Estimates for ideal, clean interfaces

{"compound": "P63/mmc Mg(0001) on R3c BiAlO3(11-20)", "method": "ML-predicted r2SCAN+rVV10", "remark": "this method failed a lab check: work of separation", "work of separation [J/m²]": 2.4}
{"compound": "Nb4AlC3(0001) (P6_3/mmc) on a BaF2(111) (Fm-3m) substrate", "method": "ML-predicted r2SCAN+rVV10", "remark": "this method failed a lab check: work of separation", "work of separation [J/m²]": 0.8}